{"formula": "GaSb/Al0.6875Ga0.3125As0.4375Sb0.5625 on InP(110)", "xc": "ML-HSE06 + spin-orbit coupling", "remark": "this method failed a lab check", "valence-band offset (first layer minus the second layer) [eV]": 0.8}